Estimates for ideal, clean interfaces

Crystal, Functional, Remark, Interfacial work of separation [J/m2]
Pnma NiSi (111)/I4/mmm HfH2 (101) junction, ML-r2SCAN+rVV10, -, 3.07
P4/nmm SrTiN2 (001)/I4_1/amd In2S3 (001) junction, ML-r2SCAN+rVV10, -, 1.02
I-42d MgGeP2(110) on I-42d CuAlSe2(110), ML-r2SCAN+rVV10, -, 1.49
Pm-3m HoMg (110)/R-3m GaGeTe (0001) junction, ML-r2SCAN+rVV10, this method failed a lab check: work of separation, 1.11
P63/mmc Zr2InN(0001) on Pmn21 TaIrTe4(001), ML-r2SCAN+rVV10, -, 1.63
I4/mmm Mn3Ga(001) on F-43m AlSb(110), ML-r2SCAN+rVV10, this method failed a lab check: work of separation, 1.95
I4_1/amd BaCu2O2 (100)/P6_3/mmc K3P (10-10) junction, ML-r2SCAN+rVV10, -, 0.85
P-3m1 Sb2Te (0001)/P6_3mc CdSe (0001)B junction, ML-r2SCAN+rVV10, this method failed a lab check: work of separation, 0.41
P4_2/mnm MoO2 (100)/P-3m1 BaMg2Sb2 (0001) junction, ML-r2SCAN+rVV10, this method failed a lab check: work of separation, 0.97
P6_3/mmc Zr (10-11)/P4/mmm NbRu (111) junction, ML-r2SCAN+rVV10, -, 4.56
I4_1/amd WB (112)/Pbcn FeAl3Si2 (001) junction, ML-r2SCAN+rVV10, -, 3.37
P6/mmm TaB2(10-12) on I4/mmm Y2BiO2(001), ML-r2SCAN+rVV10, -, 2.72
C2/m TaTe2(20-1) on R-3 ScCl3(0001), ML-r2SCAN+rVV10, this method failed a lab check: work of separation, 0.23
R-3m PtCoO2(0001) on I-42d CuAlTe2(001), ML-r2SCAN+rVV10, this method failed a lab check: work of separation, 3.56
CoO-terminated PtCoO2 (01−11)/Fe (110) interface, ML-r2SCAN+rVV10, "this method has passed no lab check, and failed one on pairs that react", 3.23
P4_2/mnm MgF2 (100)/F-43m YNiSb (110) junction, ML-r2SCAN+rVV10, -, 0.61